Ga₈Ni₄La (space group I4/mmm), Ni_Ga + Ga_Ni antisite pair, charge: 0 / ML-r2SCAN meta-GGA / energy to exchange two nearby atoms: 0.96 eV
rhombohedral RbHoSe₂(0001) on top of orthorhombic P₂O₅(100) / ML-r²SCAN+rVV10 with HSE06 band edges (remark: 4f levels left out) / valence offset (film less substrate): 6.76 eV
Ag₂₆Sc₅₉Sn₁₅ glass / ML-r²SCAN+rVV10 (remark: a learned potential made the glass) / Young's modulus: 64 GPa
(021)-oriented tetraarsenic trisulfide surface (space group Pnma) / ML-r²SCAN+D4 / surface energy: 0.13 J/m²
KTaO3/Ba0.5Pb0.5Sn0.25Ti0.75O3 on BaSnO3(001) / an ML model of a dielectric-dependent hybrid + spin-orbit coupling (remark: this method failed a lab check) / electron barrier from the first layer into the second: -0.29 eV
BL NbCoSe₃ / ML-r²SCAN+rVV10 (remark: this method failed a lab check) / work of separation: 0.336 J/m²
Pd₂BiLiO₄ (space group P4/nmm) / ML-HSE06 hybrid DFT / energy of formation: -1.02 eV per atom
(141)-oriented Zn₂HgSe₃ surface (space group Imm2) / ML-r2SCAN meta-GGA / ionization potential: 5.83 eV
Ga₂Zn₃Sc₃ (space group Cmcm) / ML-r2SCAN meta-GGA / plasma frequency: 2.90 eV
NbScO₃ (space group R3̄) / ML-r²SCAN+U and HSE06 / electronic permittivity: 6.74
amorphous TaLaTiOxNy (Ta:La:Ti = 53:37:10, O:N = 64:36) / ML-HSE06 hybrid DFT (remark: a learned potential made the glass) / estimated gap with tail states: 3.52 eV
InPt₂ScThAs (space group P4̄m2) / ML-r²SCAN, quasi-harmonic to first order / mean linear thermal expansion at 300 K by r2SCAN: 9.0 10⁻⁶/K